Estimated by a model fitted to DFT

ZrO2 [P42/nmc], Hf migration by the interstitial mechanism, tetragonal, charge +4 by ML-predicted r²SCAN => migration barrier 2.7 eV
rutile titanium(IV) oxide, fluorine diffusing interstitially, singly positive by ML-estimated r²SCAN => migration barrier 1.6 eV
4H-carborundum, nitrogen diffusing interstitially, singly positive by ML-r²SCAN => migration barrier 2.46 eV
bixbyite yttrium sesquioxide, cobalt diffusing interstitially, singly negative by ML-estimated r²SCAN => migration barrier 1.13 eV
θ-aluminum(III) oxide, carbon diffusing interstitially, net charge +4 by surrogate r²SCAN => migration barrier 1.72 eV
zinc blende ZnS, diffusion of zinc-site tin via zinc vacancies, net charge 0 by ML-predicted r²SCAN => migration barrier 1.61 eV
diamond-cubic carbon, nickel diffusing interstitially, doubly positive by estimated r²SCAN => migration barrier 1.07 eV
orthorhombic disilicon dinitride oxide, selenium diffusing interstitially, net charge 0 by estimated r²SCAN => migration barrier 0.65 eV